Machine-learning estimates, not calculations

ML-predicted r2SCAN+rVV10 run on AlN (11-20) (P6_3mc)/Rb2PtS2 (001) (Immm) junction finished: work of separation per unit area = 0.43 J/m²